formula  space group  theory  result
Cs2BO2(OH)  Pnma, No. 62  ML-r2SCAN meta-GGA  hole mass 6.4 m_e
Rb2Y2HfSe6  C2/m, No. 12  ML-r²SCAN+rVV10  hole mass 0.64 m_e
SiC2  P4_12_12, No. 92  an ML model of a calculation of effective masses (r²SCAN on HSE06's structure, without spin-orbit coupling)  mean hole mass 0.91 mₑ
CsScMo2O8  P-3m1, No. 164  ML-r2SCAN meta-GGA  hole mass 3.7 m_e
CdMn4S5  I4/m  ML-r²SCAN+rVV10  hole mass 0.76 m_e
CsKNa2S2  P4mm  ML-r²SCAN+rVV10  hole mass 2.07 m_e
Y3Mg2AlSi2O12  P2_1, No. 4  ML-r2SCAN meta-GGA  hole mass 7.7 m_e
LiZrIrPb  F-43m, No. 216  ML-r2SCAN meta-GGA  hole mass 0.67 m_e